Estimated by a model fitted to DFT

According to ML-predicted r2SCAN+rVV10, the cubic PdAs2 (100)/tetragonal LaSF (001) interface (remark: this method failed a lab check: work of separation) has an interfacial work of separation of 0.82 J/m2.

At the ML-predicted r2SCAN+rVV10 level, the cubic TaIr3 (111)/monoclinic Pd7Se2 (100) interface shows an interfacial work of separation of 3.68 J/m2.

According to ML-predicted r2SCAN+rVV10, Cmcm HfGe2(021) on Pnma BiCuS2(001) (remark: this method failed a lab check: work of separation) has an interfacial work of separation of 0.74 J/m2.

According to ML-predicted r2SCAN+rVV10, the orthorhombic SrHfO3 (010)/tetragonal BaHfN2 (001) interface has an interfacial work of separation of 2.83 J/m2.